Estimates from a network trained on simulations for materials that may not exist (not calculations).

Compound & Functional & Remark & Threshold shift [V] \\
\hline
amorphous SiO2/HfO2 with an oxide layer of 75% Al and 25% Pr & ML-r²SCAN & a learned potential made the glass; this method failed a lab check; the HfO2 is largely crystalline & -0.139 \\
a-SiO$_{2}$/a-HfO$_{2}$ (oxide layer: 50% Gd + 50% La, 3.6×10¹⁴ cations/cm²) & ML-r²SCAN & a learned potential made the glass; this method failed a lab check; the HfO2 is largely crystalline & -0.561 \\
a-SiO$_{2}$/(Mo,Mg)O$_{x}$/a-HfO$_{2}$ (Mo:Mg = 75:25 in the interlayer) & ML-r²SCAN & a learned potential made the glass; this method failed a lab check; the HfO2 is largely crystalline & -0.246 \\
a-SiO$_{2}$/(Lu,Mg)O$_{x}$/a-HfO$_{2}$ (Lu:Mg = 50:50 in the interlayer) & ML-r²SCAN & a learned potential made the glass; this method failed a lab check; the HfO2 is largely crystalline & -0.292 \\
a-SiO$_{2}$/(Tb,Te)O$_{x}$/a-HfO$_{2}$ (Tb:Te = 75:25 in the interlayer) & ML-r²SCAN & a learned potential made the glass; this method failed a lab check; the HfO2 is largely crystalline & -0.435 \\
a-SiO$_{2}$/(Ca,Lu)O$_{x}$/a-HfO$_{2}$ (Ca:Lu = 50:50 in the interlayer) & ML-r²SCAN & a learned potential made the glass; this method failed a lab check; the HfO2 is largely crystalline & -0.593 \\
a-SiO$_{2}$/(Lu,Ti)O$_{x}$/a-HfO$_{2}$ (Lu:Ti = 75:25 in the interlayer) & ML-r²SCAN & a learned potential made the glass; this method failed a lab check; the HfO2 is largely crystalline & -0.150 \\
a-SiO$_{2}$/(Ga,Ra)O$_{x}$/a-HfO$_{2}$ (Ga:Ra = 50:50 in the interlayer) & ML-r²SCAN & a learned potential made the glass; this method failed a lab check; the HfO2 is largely crystalline & -0.662 \\
amorphous SiO2/HfO2 with an oxide layer of 50% Mg and 50% Ta & ML-r²SCAN & a learned potential made the glass; this method failed a lab check; the HfO2 is largely crystalline & -0.162 \\
a-SiO$_{2}$/(Ca,Ta)O$_{x}$/a-HfO$_{2}$ (Ca:Ta = 75:25 in the interlayer) & ML-r²SCAN & a learned potential made the glass; this method failed a lab check; the HfO2 is largely crystalline & -0.703 \\
a-SiO$_{2}$/(Tc,Lu)O$_{x}$/a-HfO$_{2}$ (Tc:Lu = 75:25 in the interlayer) & ML-r²SCAN & a learned potential made the glass; this method failed a lab check; the HfO2 is largely crystalline & -0.190 \\
a-SiO$_{2}$/(Sn,Na)O$_{x}$/a-HfO$_{2}$ (Sn:Na = 75:25 in the interlayer) & ML-r²SCAN & a learned potential made the glass; this method failed a lab check; the HfO2 is largely crystalline & -0.449 \\